Machine-learning estimates, not calculations

compound  symmetry  case  method  result
MoS2  P63/mmc  Ni interstitial, q = +2, bulk 2H  ML-estimated r2SCAN  migration barrier 1.08 eV
SiC  P63mc  Bi_C-V_C pair, q = -2, 4H  ML-r2SCAN  migration enthalpy 4.03 eV
ZnSe  F-43m  W atom at an interstitial site in charge state +6, zinc-blende  ML-predicted HSE06  diffusion barrier 2.29 eV
Ge  Fd-3m  Hf migration by the interstitial mechanism, diamond-cubic, charge +2  ML-r2SCAN  hopping barrier for long-range diffusion 1.46 eV
GaAs  -  Mn_i [+3], zinc-blende  ML-estimated HSE06  kinetic barrier to long-range diffusion 0.94 eV
diamond  -  interstitially diffusing Al in the -1 charge state  ML-predicted r2SCAN  activation energy for migration 2.97 eV
AlAs  F-43m  diffusing Mo interstitials with charge 0, zinc-blende  surrogate r2SCAN  migration barrier 1.49 eV
Si2N2O  Cmc21  C migration by the interstitial mechanism, orthorhombic, charge 0  surrogate r2SCAN  diffusion barrier 1.95 eV
MgO  -  diffusing Br interstitials [+3], rock-salt  ML-r2SCAN  energy barrier for diffusion (excluding formation) 1.44 eV
Ga2O3  C2/m  H migration by the interstitial mechanism, β-phase, charge -1  surrogate r2SCAN  migration enthalpy 1 eV
zinc-blende BAs  -  Ge(i) [+2]  ML-predicted HSE06  energy barrier for diffusion (excluding formation) 1.95 eV
SnO  P4/nmm  interstitial Sb diffusion, tetragonal, charge +5  ML-HSE06  rate-limiting migration barrier 1.52 eV